compound  symmetry  method  Young's modulus [GPa]
orthorhombic Ca2Mn5Zn3O10  Pccn  ML-r²SCAN+U  162
tetragonal TlSb4F13  I-4  ML-r2SCAN  22
tetragonal Mg2MnGeTe4  I-42m  ML-r²SCAN+rVV10  30
Sr2RuIn  P4/mmm  ML-r2SCAN  51
monoclinic Mn2BeSi  P21  ML-r2SCAN  253
orthorhombic Ca4TlN  Cmcm  ML-r²SCAN+rVV10  74
monoclinic InSn4S8  C2/m  ML-r²SCAN+rVV10  54
NaFeAl4O8  P2/m  ML-r²SCAN+U  247
cubic V2In4Bi3S14  Pa-3  ML-r²SCAN+rVV10  66
Nb2RhBi4  C2/m  ML-r2SCAN  76
hexagonal V3AuN2  P63/mmc  ML-r2SCAN  271
hexagonal Zr6RuAl2  P-62m  ML-r2SCAN  139
tetragonal CdSb2S6  P42/mnm  ML-r2SCAN  65
tetragonal Ba3WO6  I41/a  ML-r²SCAN+U  87
orthorhombic La3Pd4  Cmcm  ML-r²SCAN+rVV10  50
CsAsP2O8  P-3  ML-r2SCAN  75
MgSi  P4/mmm  ML-r²SCAN+rVV10  71
Na2VO2F  C2/m  ML-r²SCAN+U  145
monoclinic BiLa2AlS6  C2/c  ML-r2SCAN  55
tetragonal Y5Sc4Au  P4/mmm  ML-r2SCAN  73
monoclinic Am4NbPdSe6  P21/c  ML-r²SCAN+rVV10  77
orthorhombic LaMn24InNi6Sn  Pmmm  ML-r2SCAN  133
In2WO6  P321  ML-r²SCAN+rVV10  170
Sr2RhIrN2  Pmmm  ML-r2SCAN  138